Approximate values: calculated results with some random noise added.

For the Sb-on-As substitutional defect at the interface of AlAs on (001)-oriented GaAs (at a coverage of 1.56 × 10¹⁴ atoms cm⁻²), approximate HSE06 gives the energy relative to the main interface site (in place of As, in the third atomic layer of GaAs) as 0.05 eV.
Approximate r2SCAN | the Sb-on-N substitutional defect at the interface of Al<sub>0.25</sub>Ga<sub>0.75</sub>N on (0001)-oriented GaN (at a coverage of 2.85 × 10¹⁴ atoms cm⁻²) | energy relative to the main interface site (in place of N, in the first atomic layer of Al0.25Ga0.75N) | 0.09 eV
Approximate r2SCAN | S incorporated on Ge or Si sites at the boundary between the Si<sub>0.75</sub>Ge<sub>0.25</sub> layer and the underlying Si(001) (at a coverage of 1.69 × 10¹⁴ atoms cm⁻²) (remark: the alloy is an ordered stand-in) | energy relative to the main interface site (in place of Ge, in the second atomic layer of Si0.75Ge0.25) | 0.0 eV
For Pb in place of Ge or Si at the interface of Si on Si0.75Ge0.25(001) (1.66×10¹⁴ per cm²) (remark: the alloy is an ordered stand-in), the energy relative to the main interface site (in place of Si, in the second atomic layer of Si) at the approximate r2SCAN level of theory is about -0.03 eV.
The approximate r2SCAN value of the energy relative to the main interface site (in place of As, in the second atomic layer of GaAs) for the O-on-As substitutional defect at the interface of In<sub>0.25</sub>Ga<sub>0.75</sub>As on (001)-oriented GaAs (at a coverage of 1.56 × 10¹⁴ atoms cm⁻²) is 0.2 eV.
For a system consisting of the P-on-N substitutional defect at the interface of AlN on (0001)-oriented GaN (at a coverage of 2.85 × 10¹⁴ atoms cm⁻²), the approximate r2SCAN energy relative to the main interface site (in place of N, in the fourth atomic layer of GaN) is -0.1 eV.
Result for Cu_i at the Ge/Si(110) heterointerface (at a coverage of 1.59 × 10¹⁴ atoms cm⁻²) (remark: another sort of site lies lower), approximate HSE06 level, energy relative to the main interface site (as an interstitial, in the interior of Ge): 0.23 eV.
For the energy relative to the main interface site (in place of Si, in the interior of Si) for the Ge/Si(111) heterostructure with an interfacial Ge or Si atom replaced by Zn (at a coverage of 1.95 × 10¹⁴ atoms cm⁻²), the approximate HSE06 value is about 0.93 eV.
The approximate r2SCAN value of the energy relative to the main interface site (in place of Sb, in the third atomic layer of GaSb) for C in place of Sb at the interface of InAs on GaSb(001) (1.33×10¹⁴ per cm²) is 0.1 eV.
Within approximate HSE06, the energy relative to the main interface site (in place of As, in the interior of GaAs) for P in place of As at the interface of Al0.25Ga0.75As on GaAs(001) (1.56×10¹⁴ per cm²) comes to about 0.1 eV.
Note that the approximate r2SCAN energy relative to the main interface site (in place of Si, in the first atomic layer of Si) for As incorporated on Ge or Si sites at the boundary between the Si<sub>0.5</sub>Ge<sub>0.5</sub> layer and the underlying Si(111) (at a coverage of 1.95 × 10¹⁴ atoms cm⁻²) (remark: the alloy is an ordered stand-in) is 0.02 eV.
Our approximate r2SCAN estimate of the energy relative to the main interface site (in place of Ge, in the first atomic layer of Si0.25Ge0.75) for Sb_Ge or Sb_Si at the Ge/Si<sub>0.25</sub>Ge<sub>0.75</sub>(001) heterointerface (at a coverage of 1.59 × 10¹⁴ atoms cm⁻²) (remark: the alloy is an ordered stand-in) is 0.04 eV.
Approximate HSE06 | P_Ge at the GaAs/Ge(110) heterointerface (at a coverage of 1.46 × 10¹⁴ atoms cm⁻²) | energy relative to the main interface site (in place of Ge, in the first atomic layer of Ge) | -0.03 eV
Question: For B_Ge at the GaAs/Ge(110) heterointerface (at a coverage of 1.46 × 10¹⁴ atoms cm⁻²), what is the energy relative to the main interface site (in place of Ge, in the second atomic layer of Ge) in approximate r2SCAN? Answer: 0.02 eV.
Turning to the Bi-on-As substitutional defect at the interface of Al<sub>0.5</sub>Ga<sub>0.5</sub>As on (001)-oriented GaAs (at a coverage of 1.56 × 10¹⁴ atoms cm⁻²), the approximate HSE06 energy relative to the main interface site (in place of As, in the first atomic layer of GaAs) amounts to 0.09 eV.
For reference, the approximate r2SCAN energy relative to the main interface site (in place of P, in the fourth atomic layer of InP) for Se incorporated on As or P sites at the In<sub>0.5</sub>Ga<sub>0.5</sub>As/InP(001) heterojunction interface (at a coverage of 1.43 × 10¹⁴ atoms cm⁻²) is 0.06 eV.
